Every entry in this file is a machine-learned estimate of what the listed functional would return, not a calculated or measured result. Some random noise has been added.

Entry for the N-vacancy pair (NS–VZn) in zinc-blende ZnS: ML-predicted HSE06 binding energy E_b for neutral defects (positive if bound) = 0.0 eV.
The table lists the ML-predicted HSE06 E_bind for neutral pair from neutral constituents (energy cost of separating the pair) for O on Te's site next to interstitial C in ZnTe (F-43m) as 2.46 eV.
The ML-predicted HSE06 result for the E$_{b}$ (positive if bound) for neutral defects of a tellurium substitutional on fluorine paired with a sulfur substitutional on fluorine in cubic CaF$_{2}$ is 2.1 eV.
Within the ML-predicted HSE06 approximation, the E_bind (positive = bound) for neutral defects for H on O's site next to interstitial Mn in rhombohedral LaAlO3 (R-3c) takes the value about 3.6 eV.
When a Ca-on-Cd substitution paired with an interstitial Ti atom in cadmium telluride is treated with ML-predicted HSE06, the binding energy (positive if they attract) (between neutral defects) is 0.96 eV.
The predicted pairing energy (positive = bound) for neutral defects for a complex of Ca-site vanadium and an interstitial Zr atom in CaF₂ (Fm3̄m, cubic), using ML-predicted HSE06, is about 2.8 eV.
Result for the complex formed by a vanadium atom occupying a Zn lattice site and a Nb atom occupying a Zn lattice site in zinc blende ZnS, ML-predicted HSE06 level, binding energy (positive if they attract) (between neutral defects): 2.13 eV.
Turning to a complex of sodium incorporated on the gallium sublattice and a vanadium interstitial in monoclinic Ga₂O₃, the ML-predicted HSE06 Eb for neutral defects (isolated defects minus complex) amounts to 6.7 eV.
Within ML-predicted HSE06, the complex binding energy (neutral pair from neutral constituents, positive if bound) for P on O's site next to interstitial Mo in bixbyite In2O3 (Ia-3) comes to 1.9 eV.
Q: What is the ML-predicted HSE06 pairing energy (isolated defects minus complex) for neutral pair from neutral constituents for the chromium–silver complex (Cr(Sc)–Ag(Sc)) in cubic scandium sesquioxide? A: about 1.3 eV.
This section concerns an extra B atom on the monolayer paired with the As_Mo substitutional defect at nearest-neighbour distance in single-layer MoSe2, whose pairing energy (isolated neutral defects minus neutral pair, positive if bound) in ML-predicted HSE06 is 3.2 eV.
The entry for a defect pair of Cr substituting for La and an O monovacancy in hexagonal La2O3 records the ML-predicted HSE06 binding energy (positive if they attract) (between neutral defects) as -0.15 eV.
This section concerns the (B_Ga–Te_Sb) defect complex in gallium(III) antimonide-I, whose Eb (neutral pair from neutral constituents, positive if bound) in ML-predicted HSE06 is 0.1 eV.
The entry for a cobalt–nitrogen defect pair (Co(Si)–N(i)) in tetragonal ZrSiO4 (zirconium silicate) (I4_1/amd) records the ML-predicted HSE06 complex binding energy for neutral pair from neutral constituents (> 0 is attractive) as about 3.0 eV.
